{"compound": "SnY2MgN4", "space_group": "#121", "system": "N vacancy (V_N) diffusion, ion charge: -3, path: the easiest", "method": "ML-r2SCAN on a learned potential's paths", "diffusion barrier [eV]": 1.3}